A fitted model's guesses for real and hypothetical materials

Calculations on Cd3Hg2Se5 in I-4m2 with ML-DFT-r2SCAN yield an electronic permittivity of 9.2.